Rough figures, taken from calculations and perturbed at random.

The metastable transition level below conduction band (-2/-3) obtained with approximate HSE06 for the (La(Al)–Va(Al)) defect complex in corundum (Al₂O₃) (remark: La_Al–v_Al(-3) may not be converged; La_Al–v_Al can rearrange into a lower defect) is 6.0 eV.
If approximate r2SCAN+rVV10 is used for monolayer SnS₂/Ti(101̄1) (remark: the sheet didn't stay whole), the resulting unrelaxed work of separation is 9.25 J/m².
This section concerns the In₀.₅₆₂₅Al₀.₄₃₇₅As₀.₅P₀.₅/InAs₀.₈₁₂₅P₀.₁₈₇₅ heterojunction on InP(001), whose hole barrier from the first layer into the second in approximate HSE06+SOC is -0.47 eV.
The approximate HSE06 prediction for the partition energy (inside Al0.5Ga0.5As less inside GaAs) of Be in place of Al or Ga at the interface of Al0.5Ga0.5As on GaAs(001) (1.56×10¹⁴ per cm²) is 0.25 eV.
Next is Ge vacancy in α-quartz GeO2 (P3121) (remark: v_Ge can rearrange into a lower defect), where approximate HSE06 puts the metastable transition level above valence band (-1/-2) at 3.14 eV.
[approximate r2SCAN+rVV10 with HSE06 band edges] The hole barrier from the lower sheet into the upper for a ScOBr/BN van der Waals heterostructure (remark: this method failed a lab check: barrier for holes) is 1.61 eV.
In this work, the segregation energy from the bulk for wide sample 7 of the Si₀.₅Ge₀.₅/amorphous Ti₀.₅₀(Si,Ge)0.50 interface with In in place of Si at site 1 of layer 4 (surrounded by 2 Ge and 2 Si) at the approximate HSE06+SOC level is -0.4 eV.
The approximate HSE06 result for the segregation energy (from the interior of In0.5Al0.5As) of Cl_i at the In₀.₅Al₀.₅As/In₀.₅Ga₀.₅As(001) heterointerface (1.44×10¹⁴ atoms/cm²) is about -0.05 eV.
If you need the work of separation for F-43m AlP(110) on Cmcm Sr3Sn2O7(100), approximate r2SCAN+rVV10 gives 0.8 J/m².
System: the Si₀.₀₉₃₇₅Ge₀.₉₀₆₂₅/Si₀.₅Ge₀.₅ heterojunction on Si₀.₅Ge₀.₅(001); functional: approximate HSE06+SOC; electron barrier from the first layer into the second: about -0.4 eV.
